Surrogate-model predictions

compound & space group & case & functional & result \\
\hline
gallium mononitride & - & In-Na pair ($\mathrm{In_{Ga}}$–$\mathrm{Na_{Ga}}$) & estimated DFT-HSE06 & E$_{bind}$ (positive = bound) for ($\mathrm{In_{Ga}}$-$\mathrm{Na_{Ga}}$)[-2] from $\mathrm{In_{Ga}}$[0] + $\mathrm{Na_{Ga}}$[-2] -0.06 eV \\
elemental silicon & - & Li-Ni pair ($\mathrm{Li_{i}}$–$\mathrm{Ni_{i}}$) & ML-estimated DFT-HSE06 & E$_{bind}$ (positive = bound) for ($\mathrm{Li_{i}}$-$\mathrm{Ni_{i}}$)[+1] from $\mathrm{Li_{i}}$[+1] + $\mathrm{Ni_{i}}$[0] 0.08 eV \\
beta-carborundum & - & B-Ge pair ($\mathrm{B_{Si}}$–$\mathrm{Ge_{Si}}$) & ML-predicted DFT-HSE06 & E$_{bind}$ (positive = bound) for ($\mathrm{B_{Si}}$-$\mathrm{Ge_{Si}}$)[0] from $\mathrm{B_{Si}}$[0] + $\mathrm{Ge_{Si}}$[0] 0 eV \\
α-quartz silicon(IV) oxide & - & Se-Cr pair ($\mathrm{Se_{O}}$–$\mathrm{Cr_{i}}$) & ML-estimated DFT-HSE06 & E$_{bind}$ (positive = bound) for neutral pair from neutral constituents 0.58 eV \\
zinc monoxide & - & Mo-Sr pair ($\mathrm{Mo_{Zn}}$–$\mathrm{Sr_{Zn}}$) & ML-predicted DFT-HSE06 & E$_{bind}$ (positive = bound) for neutral pair from neutral constituents 0.04 eV \\
monoclinic hafnium(IV) oxide & - & La-Li pair ($\mathrm{La_{Hf}}$–$\mathrm{Li_{Hf}}$) & ML-predicted DFT-HSE06 & E$_{bind}$ (positive = bound) for ($\mathrm{La_{Hf}}$-$\mathrm{Li_{Hf}}$)[0] from $\mathrm{La_{Hf}}$[0] + $\mathrm{Li_{Hf}}$[0] 1.52 eV \\
alpha-Al2O3 & R-3c & C on Al's site next to Cd on Al's site & estimated DFT-HSE06 & E$_{bind}$ (positive = bound) for ($\mathrm{C_{Al}}$-$\mathrm{Cd_{Al}}$)[-1] from $\mathrm{C_{Al}}$[0] + $\mathrm{Cd_{Al}}$[-1] 0.53 eV \\
β-gallium sesquioxide & No. 12 & Sn-Na pair ($\mathrm{Sn_{Ga}}$–$\mathrm{Na_{i}}$) & ML-estimated DFT-HSE06 & E$_{bind}$ (positive = bound) for Fermi level at the host's own trapped hole's level -0.38 eV \\